Surrogate-model predictions

We ran ML-estimated DFT-HSE06 on the complex formed by a carbon vacancy and the vanadium interstitial in 3C-carborundum (space group F-43m) and found that its binding energy of the complex for E_F at the CBM (positive means attraction) is 3.16 eV.

When As on C's site next to interstitial O in C (space group Fd-3m) is calculated with ML-DFT-HSE06, the binding energy of the complex for neutral defects (positive means attraction) is 0.69 eV.

We ran ML-predicted DFT-HSE06 on the complex formed by a substitutional silver dopant and a substitutional silver dopant in Si (elemental silicon) and found that its binding energy of the complex for (Ag(Si)-Ag(Si))[+] formed from Ag(Si)[0] + Ag(Si)[+] (positive means attraction) is 1.63 eV.

When the complex formed by a fluorine-on-phosphorus substitution and a fluorine-on-phosphorus substitution in InP (indium monophosphide) is calculated with surrogate DFT-HSE06, the binding energy of the complex for (F(P)-F(P))[2+] formed from F(P)[+] + F(P)[+] (positive means attraction) is 1.07 eV.

We ran ML-DFT-HSE06 on the complex formed by an arsenic-on-silicon substitution and a strontium-on-silicon substitution in α-quartz silicon(IV) oxide (space group P3221) and found that its binding energy of the complex for (As(Si)-Sr(Si))[0] formed from As(Si)[+] + Sr(Si)[-] (positive means attraction) is 1.78 eV.

When the complex formed by a hafnium-on-gallium substitution and an antimony-on-gallium substitution in β-gallium sesquioxide is calculated with estimated DFT-HSE06, the binding energy of the complex for (Hf(Ga)-Sb(Ga))[3+] formed from Hf(Ga)[+] + Sb(Ga)[2+] (positive means attraction) is -0.68 eV.

We ran estimated DFT-HSE06 on Lu on Sn's site next to Nb on Sn's site in α-SnO (space group P4/nmm) and found that its binding energy of the complex for (Lu(Sn)-Nb(Sn))[0] formed from Lu(Sn)[-] + Nb(Sn)[+] (positive means attraction) is 0.3 eV.

We ran ML-estimated DFT-HSE06 on the complex formed by a lanthanum-on-hafnium substitution and the vanadium interstitial in m-hafnium(IV) oxide and found that its binding energy of the complex for E_F at midgap (positive means attraction) is 0.77 eV.

We ran ML-estimated DFT-HSE06 on the complex formed by an iron-on-zirconium substitution and a scandium-on-zirconium substitution in monoclinic zirconium(IV) oxide and found that its binding energy of the complex for (Fe(Zr)-Sc(Zr))[2-] formed from Fe(Zr)[-] + Sc(Zr)[-] (positive means attraction) is -0.15 eV.

When Mo on Ga's site next to Se on P's site in zinc-blende GaP (space group F-43m) is calculated with ML-estimated DFT-HSE06, the binding energy of the complex for E_F at the CBM (positive means attraction) is 0.82 eV.

We ran estimated DFT-HSE06 on the complex formed by a chlorine-on-oxygen substitution and a zirconium-on-indium substitution in bixbyite diindium trioxide (space group Ia-3) and found that its binding energy of the complex for neutral defects (positive means attraction) is -0.59 eV.

We ran surrogate DFT-HSE06 on the complex formed by a chlorine-on-arsenic substitution and a selenium-on-arsenic substitution in GaAs (gallium monoarsenide) and found that its binding energy of the complex for E_F at midgap (positive means attraction) is -0.35 eV.